Output of a DFT surrogate for real and hypothetical materials (not first-principles results).

ML-r²SCAN run on Ru(Tc) alloy at 500 K finished: free energy of grain boundary segregation = -0.1 eV
ML-r²SCAN run on B in Au at 900 K finished: free energy of grain boundary segregation = -0.2 eV
ML-r²SCAN run on Ta(B) alloy at 600 K finished: free energy of grain boundary segregation = -2.6 eV
ML-r²SCAN run on Pt(Cd) alloy at 650 K finished: free energy of grain boundary segregation = -0.2 eV
ML-r²SCAN run on Sn dissolved in Co (hcp) at 750 K finished: free energy of grain boundary segregation = -0.6 eV
ML-r²SCAN run on Al(S) alloy at 500 K finished: free energy of grain boundary segregation = -1.1 eV
ML-r²SCAN run on Mo(Be) alloy at 600 K finished: free energy of grain boundary segregation = -1.4 eV
ML-r²SCAN run on Al(Zr) alloy at 650 K finished: free energy of grain boundary segregation = -0.4 eV